Estimated by a model fitted to DFT

surrogate HSE06 predicts that P on the S site paired with a V_Zn vacancy in zinc-blende ZnS (remark: shallow levels aren't counted) has a location of ε(-2/-3) above the valence band edge of 2.46 eV. ML-estimated HSE06 predicts that an interstitial Li atom paired with a single Li atom replacing Al at nearest-neighbour distance in theta-Al2O3 (remark: shallow levels aren't counted) has a thermodynamic 0/-1 level above the valence band of 0.95 eV. ML-predicted HSE06 gives one H atom in an interstitial position with the B-on-C substitution as its nearest neighbour in C [Fd-3m] (remark: shallow levels aren't counted) a thermodynamic charge transition level (-1/-2) from the valence band of 5.05 eV. surrogate HSE06 gives Fe on Cd's site next to interstitial C in zinc-blende CdTe (remark: shallow levels aren't counted) a +2/0 ionization level above the VBM of 0.45 eV. ML-predicted HSE06 gives the Ni_i defect next to substitutional Ti on the W site in 2H-WSe2 [P63/mmc] (remark: shallow levels aren't counted) a 0/-1 level, VBM-referenced of 0.41 eV. ML-HSE06 gives Ag in place of one Si atom paired with a Te_C substitution in 3C-SiC (remark: shallow levels aren't counted) a transition level above valence band (+2/+1) of 0.07 eV. estimated HSE06 predicts that the 1NN complex of the Re-on-Zr substitution with Fe occupying one Zr site in monoclinic ZrO2 [P21/c] (remark: shallow levels aren't counted) has a transition level above valence band (+3/+2) of 0.7 eV. ML-predicted HSE06 predicts that a single Ga atom replacing In paired with substitutional As on the In site at nearest-neighbour distance in zinc-blende InP (remark: shallow levels aren't counted) has a thermodynamic charge transition level (+2/+1) from the valence band of 0.61 eV.